ML estimates for materials that may not exist.

- V2AlC on a CdZnTe2 (001) substrate: ML-r2SCAN interface energy 0.8 J m⁻²
- Sm on ZnO(000-1): ML-r2SCAN interface energy -7.1 J m⁻²
- Ag on GaSb(110): ML-r2SCAN interface energy 0.7 J m⁻²
- Y5Sn3 on a GaN (10-10) substrate: ML-r2SCAN interface energy 0.0 J m⁻²
- RhSn on AlAs(001): ML-r2SCAN interface energy 0.9 J m⁻²
- Ti2Ga on a 4H-SiC (0001) substrate: ML-r2SCAN interface energy 1.2 J m⁻²
- La on a Cd2SeTe (001) substrate: ML-r2SCAN interface energy -3.8 J m⁻²
- LaSn3 on a Ge (001) substrate: ML-r2SCAN interface energy 0.3 J m⁻²